| Formula | Symmetry | Method | Bulk modulus [GPa] |
|---|---|---|---|
| V₅Cu₄Pb₂Se₃O₂₄ | P6₃ | ML-r2SCAN+U | 70 |
| Ac₂CuSnO₆ | P2₁/m | ML-r²SCAN | 143 |